Estimates for ideal, clean interfaces

* Cmcm TiSi2(021)/Fm-3m Ni(111): surrogate r²SCAN+rVV10 ideal work of separation (W_sep) 3.8 J/m2
* Fm-3m Xe(110)/I-42d AgAlTe2(101): surrogate r²SCAN+rVV10 ideal work of separation (W_sep) 0.2 J/m2
* Pm-3m NiAl(110)/I4/mmm Hf3Te2(001): surrogate r²SCAN+rVV10 ideal work of separation (W_sep) 0.5 J/m2
* Y(0001)/corundum-structured In2O3(01−12): surrogate r²SCAN+rVV10 (remark: this method failed a lab check: a work of adhesion's change between two substrates) separation work 5.3 J/m2